# Learned estimates of DFT results for known or invented materials (not simulated directly)

ML-r²SCAN+rVV10 predicts that BaMg₃S₄ (P4/mmm) has an in-plane electron effective mass m*_ab of 0.39 m_e.
ML-r²SCAN+rVV10 predicts that Bi₃K₃S₈U (R3̄m) has an in-plane electron effective mass m*_ab of 5.5 m_e.
ML-r²SCAN+rVV10 predicts that GeHgNa₂S₄ (I4̄) has an in-plane electron effective mass m*_ab of 0.32 m_e.
ML-r²SCAN gives As₂Na₄O₁₂Sr₃ (R3̄c) an in-plane electron effective mass m*_ab of 0.94 m_e.
ML-r²SCAN+rVV10 predicts that CsNiPS4 (I4/mcm) has an in-plane electron effective mass m*_ab of 1.57 m_e.
ML-r²SCAN predicts that BaPdO3 (P63mc) has an in-plane electron effective mass m*_ab of 3.4 m_e.
ML-r²SCAN gives P₃YbZn₃ (P6₃/mmc) an in-plane electron effective mass m*_ab of 2.75 m_e.
ML-r²SCAN gives AgInO₄Sr₂ (P4/mmm) an in-plane electron effective mass m*_ab of 0.40 m_e.
ML-r²SCAN predicts that Ge₃K₂O₉Sn (P6₃/m) has an in-plane electron effective mass m*_ab of 0.41 m_e.
ML-r²SCAN predicts that Mg₃O₂₁Ru₄Te₃ (P312) has an in-plane electron effective mass m*_ab of 6.2 m_e.
ML-r²SCAN gives ZnTiO3 (P-31c) an in-plane electron effective mass m*_ab of 2.30 m_e.
ML-r²SCAN predicts that AcAs₂O₆Tl (R3̄) has an in-plane electron effective mass m*_ab of 1.02 m_e.
ML-r²SCAN predicts that Al₂O₆RaTi (R3̄m) has an in-plane electron effective mass m*_ab of 2.76 m_e.
ML-r²SCAN+rVV10 predicts that Ga₂Te₄Zn (P4̄2m) has an in-plane electron effective mass m*_ab of 0.233 m_e.
ML-r²SCAN+U predicts that CrMo₂O₈Sn (P3̄m1) has an in-plane electron effective mass m*_ab of 2.68 m_e.
ML-r²SCAN+rVV10 predicts that Ba₃Br₂ClGaSr₂Te₅ (I4/mcm) has an in-plane electron effective mass m*_ab of 0.39 m_e.
ML-r²SCAN predicts that Cr₂O₈ScTl (P3̄m1) has an in-plane electron effective mass m*_ab of 1.28 m_e.
ML-r²SCAN gives K₃Nb₃O₁₃Si₂ (P6̄2m) an in-plane electron effective mass m*_ab of 3.1 m_e.
ML-r²SCAN+rVV10 gives KScPo2 (P63/mmc) an in-plane electron effective mass m*_ab of 0.66 m_e.
ML-r²SCAN predicts that BaGeP₂ (I4̄2d) has an in-plane electron effective mass m*_ab of 0.43 m_e.
ML-r²SCAN predicts that AuInK₂O₄ (I4̄) has an in-plane electron effective mass m*_ab of 1.39 m_e.
ML-r²SCAN predicts that SrRuSeO6 (P312) has an in-plane electron effective mass m*_ab of 9.1 m_e.
ML-r²SCAN predicts that Na₈O₁₉Ta₆ (I4/m) has an in-plane electron effective mass m*_ab of 1.29 m_e.
ML-r²SCAN predicts that CaCuNi₁₄O₁₆ (P4/mmm) has an in-plane electron effective mass m*_ab of 2.88 m_e.